Surrogate-model predictions for possibly hypothetical materials (not first-principles results):

TlCaSCl in R3m was studied in ML-r2SCAN+rVV10 shifted to the HSE06 gap, where its estimated absorption onset relative to the band gap equals 0.432 eV. CaFrH3 in Pm-3m was studied in ML-r2SCAN shifted to the HSE06 gap, where its estimated absorption onset relative to the band gap equals 0.028 eV. F4LaLi in I41/amd was studied in ML-r2SCAN+U shifted to the HSE06 gap, where its estimated absorption onset relative to the band gap equals 0.131 eV. Within ML-r2SCAN shifted to the HSE06 gap, F7GaHgK2 in C2/m is found to have an estimated absorption onset relative to the band gap of 0.906 eV. KGdSe2 in R-3m was studied in ML-r2SCAN+rVV10 shifted to the HSE06 gap, where its estimated absorption onset relative to the band gap equals 0.476 eV. MgI2 (magnesium diiodide) in R-3m was studied in ML-r2SCAN shifted to the HSE06 gap with spin–orbit coupling, where its estimated absorption onset relative to the band gap equals 0.495 eV. BeH2 in P42/mnm was studied in ML-r2SCAN+rVV10 shifted to the HSE06 gap, where its estimated absorption onset relative to the band gap equals 0.975 eV. Ba2Se9Sr4TeV2 in P-1 was studied in ML-r2SCAN+rVV10 shifted to the HSE06 gap, where its estimated absorption onset relative to the band gap equals 0.059 eV. F2MgMn2O8P2 in P-1 was studied in ML-r2SCAN+U shifted to the HSE06 gap, where its estimated absorption onset relative to the band gap equals 0.109 eV. C6H4Cl2CuN2S in P21/m was studied in ML-r2SCAN+rVV10 shifted to the HSE06 gap, where its estimated absorption onset relative to the band gap equals 0.075 eV. Within ML-r2SCAN shifted to the HSE06 gap with spin–orbit coupling, Se2SrTl2 in R-3m is found to have an estimated absorption onset relative to the band gap of 0.313 eV. Cs2TlRhF6 in Fm-3m was studied in ML-r2SCAN shifted to the HSE06 gap with spin–orbit coupling, where its estimated absorption onset relative to the band gap equals 0.140 eV. Cl12SrY7 in R-3 was studied in ML-r2SCAN+rVV10 shifted to the HSE06 gap, where its estimated absorption onset relative to the band gap equals 0.154 eV. Within ML-r2SCAN+rVV10 shifted to the HSE06 gap, Cl6Na2RbY in R-3 is found to have an estimated absorption onset relative to the band gap of 0.049 eV. Cl6LaRbSr in P-31c was studied in ML-r2SCAN shifted to the HSE06 gap with spin–orbit coupling, where its estimated absorption onset relative to the band gap equals 0.065 eV. Cu2PRbSe4 in I-42m was studied in ML-r2SCAN shifted to the HSE06 gap, where its estimated absorption onset relative to the band gap equals 0.520 eV. Within ML-r2SCAN+U shifted to the HSE06 gap, Mn3O24V6W in R3 is found to have an estimated absorption onset relative to the band gap of 0.072 eV. Within ML-r2SCAN shifted to the HSE06 gap, AmF6Fr2 in P-3m1 is found to have an estimated absorption onset relative to the band gap of 1.430 eV. PaHO2 in R3m was studied in ML-r2SCAN+rVV10 shifted to the HSE06 gap, where its estimated absorption onset relative to the band gap equals 0.228 eV. I2PdTe in P-1 was studied in ML-r2SCAN+rVV10 shifted to the HSE06 gap, where its estimated absorption onset relative to the band gap equals 0.362 eV. Na3Cr(PO4)2 in C2/m was studied in ML-r2SCAN+U shifted to the HSE06 gap, where its estimated absorption onset relative to the band gap equals 0.178 eV. Within ML-r2SCAN+rVV10 shifted to the HSE06 gap, Cs4NpPa3S12 in Im-3m is found to have an estimated absorption onset relative to the band gap of 0.065 eV. FGeO3Y in P-62m was studied in ML-r2SCAN shifted to the HSE06 gap, where its estimated absorption onset relative to the band gap equals 0.206 eV. Br7Ge2Tl3 in P21/c was studied in ML-r2SCAN+rVV10 shifted to the HSE06 gap, where its estimated absorption onset relative to the band gap equals 0.101 eV. Within ML-r2SCAN+rVV10 shifted to the HSE06 gap, Br6CaHg2 in P-1 is found to have an estimated absorption onset relative to the band gap of 0.184 eV. O3Rb3Ta in Cmcm was studied in ML-r2SCAN shifted to the HSE06 gap, where its estimated absorption onset relative to the band gap equals 0.223 eV. Within ML-r2SCAN shifted to the HSE06 gap, O8Sb2SeTe in C2221 is found to have an estimated absorption onset relative to the band gap of 0.130 eV. Within ML-r2SCAN+rVV10 shifted to the HSE06 gap, BaBrMgSb in R-3m is found to have an estimated absorption onset relative to the band gap of 0.608 eV. Within ML-r2SCAN+U shifted to the HSE06 gap, MnP4O12 in P21 is found to have an estimated absorption onset relative to the band gap of 0.062 eV. BKO12P4 in C2/c was studied in ML-r2SCAN shifted to the HSE06 gap, where its estimated absorption onset relative to the band gap equals 0.753 eV. La3S6Sc in R-3 was studied in ML-r2SCAN shifted to the HSE06 gap, where its estimated absorption onset relative to the band gap equals 0.075 eV. Within ML-r2SCAN shifted to the HSE06 gap, AlTl8Cr8P7O48 in P-1 is found to have an estimated absorption onset relative to the band gap of 0.046 eV.